Neural-network predictions for real and hypothetical materials (not calculations).

ML-DFT (r2SCAN) predicts that WPtCuO6 [Pc] has an ion-clamped dielectric constant (r²SCAN) of 9.
ML-r2SCAN+rVV10 predicts that Hg7In3Li3HS13 [P-1] has an estimated energy gap of 0.1 eV.